Predictions of a model fitted to DFT

At the ML-r2SCAN meta-GGA level, monoclinic BaI2·2H2O (No. 15) shows a static εr of 8.9.